Estimated by a model fitted to DFT

crystal	symmetry	system	theory	result
ZrO2	P21/c	Ni in interstitial configuration with charge +1, monoclinic	ML-predicted r2SCAN	rate-limiting migration barrier 2.54 eV
SiC	-	Ru on the Si site paired with a Si vacancy with charge +1, 3C	ML-estimated r2SCAN	rate-limiting migration barrier 5.63 eV
ZnTe	F-43m	S substituting Te and migrating via a Te vacancy in the 0 charge state, zinc-blende	ML-r2SCAN	rate-limiting migration barrier 1.92 eV
cuprite Cu2O	-	interstitially diffusing Zn with charge +2	ML-estimated r2SCAN	migration barrier 0.33 eV